Estimates, from a fitted model

Each compound, then its ML-estimated bulk modulus [GPa]
TePd4Sb12 = 80
SiSnTe3 = 25.8
FeV2Na2CaO8 = 86
Ba0.92Ni4Sb5.9Sn6.1 = 85
Se0.95S0.05 = 14.7
PdCa2S4 = 57
Ti2.72Co2Sn0.28 (P42/mnm) = 160
La4Bi2O9 = 70
NaAg3Rh2O6 = 110
WNa6O6 = 52
ZnNa2O2 = 62
Au3Hf = 168
GaV2C = 191
Cu3Cr2Si3O12 = 149
CsSbO2F2 = 38.3
Mo2CrO4 = 176
Sc2Sr3B4S12 = 46.3
MoZnRbO6 = 30.5
BaBW4 = 153
K2Ba3PdBr12 = 17.5
Lu2CoAl4Sb2 = 88
Rh4C5 = 231
Sn3Rb2BrF7 = 18.5
Sr3As2O8 = 82